Estimates, from a fitted model

compound | ML-estimated optical dielectric constant
Lu5 Nb1 O10 = 4.2
Cs0.5Rb0.5F (space group Fm-3m) = 2.1
B1 Br4 Rb1 = 2.9
Gd2ZnO4 = 4.0
Al3 Lu1 O8 Sr2 = 2.9
BaSiAs2 = 9
Co1 F4 Zn1 = 2.2
Eu0.96Sm0.04F3 = 2.5